ML estimates for known or invented materials (not first-principles results):

Calculations on a (101) slab of UZr3C4 (uranium zirconium carbide) (I4/mmm, tetragonal) with ML-DFT-r2SCAN yield a vacuum work function of 2.64 eV.